Hg0.0625Mg0.9375S/Al0.4375Ga0.5625As0.8125Sb0.1875 on GaAs(001); ML-HSE06 + SOC (remark: this method failed a lab check); electron barrier from the first layer into the second: 0.23 eV
Ti3Au/6H-SiC(0001) metal-semiconductor junction; ML-DFT (r2SCAN); interface energy: 1.23 J/m²
BaHf0.75Ge0.25O3/LaAl0.5Y0.5O3 heterojunction (substrate: K0.5Ag0.5Ta0.75Sb0.25O3(001)); an ML model of a dielectric-dependent hybrid + SOC (remark: this method failed a lab check); hole barrier from the first layer into the second: -0.32 eV
NiAlF5 (P-1); ML-r²SCAN+U (remark: without LO-TO splitting); highest zone-center phonon frequency: 691 cm⁻¹
triclinic CrSi4P4 (P1); ML-DFT (r2SCAN); mean lattice thermal conductivity with one isotope of each element at 300 K by the Boltzmann equation in r2SCAN: 33 W/(m K)
fluorite-type PtIn2(110)/zinc-blende AlSb(111)B, fit 2; ML-r²SCAN+rVV10 with HSE06 band edges (remark: this method failed a lab check); electron barrier: 1.09 eV
Pm-3m BaZrO3(100) on Pca21 HfO2(210); ML-r²SCAN+rVV10 with HSE06 band edges; valence offset (film less substrate): 0.31 eV
interface between largely disordered NiW and HfO2; ML-DFT (r2SCAN) (remark: a learned potential made the glass); unrelaxed work of separation: 3.03 J/m²
In3AlAs4 (P-43m), Mg on In's site, in the growth that favours it most; ML-r²SCAN+rVV10 with HSE06 band edges (remark: further charges may be stable); formation energy with Fermi level in mid gap: 0.42 eV
a-Ge20S69Si11; an ML model of a learned potential; density: 2.08 g/cm³
Ta2Si on β-Ga2O3(100); ML-r²SCAN with HSE06 band edges (remark: this method failed a lab check); electron barrier: 0.28 eV
single-layer α-In2Se3 (octahedral In down) contacted by As(01-12); ML-r²SCAN+rVV10 with HSE06 band edges (remark: this method failed a lab check); electron barrier: -0.33 eV
single-layer BiOCl contacted by Ti3C2Cl2; ML-r²SCAN+rVV10; unrelaxed work of separation: 0.21 J/m²
orthorhombic Hf4PdCu(0 0 1) surface (Cmmm); ML-r²SCAN+rVV10; surface energy: 2.13 J/m²
monoclinic La3AlZn6Ga4 (P21/c); ML-DFT (r2SCAN); bulk modulus: 75 GPa
hexagonal GaN(11-20) deposited on cubic SrTiO3(100); ML-r²SCAN+rVV10 with HSE06 band edges; valence offset (film less substrate): 1.07 eV
monoclinic Sc8SbTe3 (Pm); ML-DFT (r2SCAN); predicted band gap: 0.00 eV
RbCdIrCl6 (Pnma); ML-r²SCAN+rVV10; mean electron effective mass: 3.7 electron masses
triclinic La9Al17Zn16Ag8 (P-1); ML-DFT (r2SCAN); predicted band gap: 0.00 eV
orthorhombic YPO3 (Pnma); ML-r²SCAN+U; hole mass: 1.72 m_e
amorphous Li80Si20 oxide; ML-r²SCAN+rVV10 (remark: a learned potential made the glass); formation energy: -2.56 eV/atom
monoclinic BiYSe3(0 0 1) surface (P21/m); ML-r²SCAN+rVV10; surface energy: 0.26 J/m²
triclinic Ga9As8N(1 -1 0) surface (P1); ML-DFT (r2SCAN); surface energy: 0.69 J/m²
Cs3Ti17Tl4O13 (R-3m); ML-DFT (PBEsol); predicted band gap: 0.00 eV
orthorhombic NiSi(111)/sulvanite-type Cu3TaTe4(100); ML-r²SCAN+rVV10 with HSE06 band edges (remark: this method failed a lab check); electron barrier: 0.63 eV
Ti12Sn3GeO32 (C2); ML-DFT (r2SCAN) (remark: without LO-TO splitting); highest zone-center phonon frequency: 818 cm⁻¹
LaSc3Sb4 (Cmmm); ML-r²SCAN+rVV10; shear modulus: 38.6 GPa
monoclinic Ca11Al14O32 (C2), gallium on the aluminum site; ML-r²SCAN with HSE06 band edges (remark: further charges may be stable); transition level above valence band (+1/0): 0.73 eV
BaBeO2 (P1), at 300 K; ML-DFT (r2SCAN); isotopically pure lattice thermal conductivity: 2.18 W/(m K)
hexagonal RhAl2Si (P63/mmc); ML-DFT (r2SCAN); bulk modulus: 149 GPa
ScAsO4 (Cmcm), (100) surface, from the bulk band edges; ML-DFT (r2SCAN); ionization potential: 8.28 eV
orthorhombic PbZnF4 (Cmc21); ML-DFT (r2SCAN); hole mass: 3.5 m_e